{"formula": "CuSbTe2", "sg": "P63mc, No. 186", "xc": "ML-r2SCAN", "electron polaron binding energy [meV]": 1}
{"formula": "AgAlSiSe4", "sg": "I-4", "xc": "ML-r2SCAN+rVV10 and r2SCAN", "electron polaron binding energy [meV]": 14}
{"formula": "rubidium iridium oxide (Rb2IrO3)", "sg": "Pnma, No. 62", "xc": "ML-r2SCAN", "electron polaron binding energy [meV]": 201}
{"formula": "AgDyS2", "sg": "R-3m", "xc": "ML-r2SCAN", "electron polaron binding energy [meV]": 49}
{"formula": "KLaO2", "sg": "R-3m", "xc": "ML-r2SCAN", "electron polaron binding energy [meV]": 204}
{"formula": "C15H16N4O2", "sg": "P21, No. 4", "xc": "ML-r2SCAN+rVV10 and r2SCAN", "electron polaron binding energy [meV]": 130}
{"formula": "gadolinium lutetium oxide (Gd7LuO12)", "sg": "I212121, No. 24", "xc": "ML-r2SCAN", "electron polaron binding energy [meV]": 131}
{"formula": "RuSiO4", "sg": "I-4, No. 82", "xc": "ML-r2SCAN", "electron polaron binding energy [meV]": 180}